Calculated results with some random noise added

1. beta-Ga2O3 [C2/m], complex of substitutional S on the O site and the Ga monovacancy at nearest-neighbour separation: approximate HSE06 (remark: S_O–v_Ga can rearrange into a lower defect) -1/-3 thermodynamic level (from VBM) 3.06 eV
2. baddeleyite-type HfO2, C in place of one O atom paired with a vacancy on the O site: approximate HSE06 ε(+4/0) − E_V 2.56 eV
3. β-Si3N4 [P63/m], complex of a Ge atom occupying a Si site and P in place of one Si atom: approximate HSE06 transition level above valence band (+1/-1) 3.63 eV
4. wurtzite AlN, complex of substitutional Li on the Al site and Ca at a site normally held by Al at nearest-neighbour separation: approximate HSE06 ε(0/-2) above the valence band maximum 1.59 eV
5. cubic diamond (C), Be on the C sublattice and one Mg atom in place of a host C atom side by side: approximate HSE06 transition level above valence band (-1/-2) 3.23 eV
6. 4H-SiC, Cl atom occupying a C site paired with a C atom at an interstitial site: approximate HSE06 (remark: Cl_C–C_i(0) has rearranged away from the named sites; Cl_C–C_i(-1) has rearranged away from the named sites) 0/-1 level relative to the VBM 2.65 eV
7. InGaZnO4 [P2/m], vacant Zn site paired with a vacancy on the Zn site, an ordered alloy: approximate HSE06 (remark: v_Zn–v_Zn(-4) may not be converged; v_Zn–v_Zn can rearrange into a lower defect) transition level above valence band (-3/-4) 1.97 eV
8. bulk hexagonal BN, O-on-N substitution adjacent to the O-on-N substitution: approximate HSE06 location of ε(0/-1) above the valence band edge 5.17 eV
9. monoclinic ZrO2, extra H atom between lattice sites next to one Si atom in place of a host Zr atom: approximate HSE06 +1/-1 level relative to the VBM 3.48 eV